ML-r2SCAN gives a Ni₂Ge contact to ZnO(0001) an interface energy of 1.42 J/m².
ML-r2SCAN predicts that ZrOs on ZnO(000-1) has an interface energy of -1.55 J/m².
ML-r2SCAN predicts that an YIr contact to GaP(110) has an interface energy of -0.22 J/m².
ML-r2SCAN predicts that an Ag₃Sn contact to BeTe(110) has an interface energy of 0.66 J/m².
ML-r2SCAN gives a Ta₂Ni contact to Si(111), with segregated Li an interface energy of 0.16 J/m².
ML-r2SCAN predicts that a HfSi₂ contact to 6H-SiC(0001̄) has an interface energy of 1.72 J/m².
ML-r2SCAN predicts that an YSn₃ contact to InGaP₂(001) has an interface energy of -0.10 J/m².
ML-r2SCAN gives a Cr₃Si contact to GaSb(110) an interface energy of 2.00 J/m².
ML-r2SCAN gives a PdSn₄ contact to InP(100) an interface energy of 0.59 J/m².
ML-r2SCAN predicts that a Rh₂Si contact to In₂AsP(001) has an interface energy of 0.89 J/m².
ML-r2SCAN predicts that an YC₂ contact to Si(100), with segregated F has an interface energy of -0.73 J/m².
ML-r2SCAN gives ZrBi on 6H-SiC(000-1) an interface energy of 1.55 J/m².
ML-r2SCAN predicts that a Ta₂Co contact to Si(100) has an interface energy of 0.26 J/m².
ML-r2SCAN gives Y5Si3 on 3C-SiC(001) an interface energy of 1.66 J/m².
ML-r2SCAN predicts that a ZrRh₃ contact to InP(110) has an interface energy of -0.16 J/m².
ML-r2SCAN gives an AuIn₂ contact to Si(111), with segregated Sn an interface energy of 0.75 J/m².
ML-r2SCAN gives a LaC₂ contact to Ga₂AsSb(001) an interface energy of -0.44 J/m².
ML-r2SCAN gives VH2 on SiGe(001) an interface energy of 1.22 J/m².
ML-r2SCAN gives a ScPd₂Ga contact to SiGe(110) an interface energy of 0.46 J/m².
ML-r2SCAN gives a V₃Pt contact to AlAs(001) an interface energy of 1.15 J/m².
ML-r2SCAN predicts that Cr on Ga2AsSb(001) has an interface energy of 1.54 J/m².
ML-r2SCAN predicts that a CaSi contact to AlGaN₂(101̄0) has an interface energy of 0.88 J/m².
ML-r2SCAN gives a Pd₂As contact to InAlAs₂(001) an interface energy of 0.56 J/m².
ML-r2SCAN gives a CuAl₂ contact to AlGaN₂(0001) an interface energy of -0.13 J/m².